# Properties predicted by machine learning

Calculations on Sr3Mg3Ag2 [P-62m] with ML-r2SCAN yield a width of hyperbolic range of 0.000 eV.
With ML-r2SCAN, we obtain for Mg2VPd [P42/mmc] a width of hyperbolic range of 0.000 eV.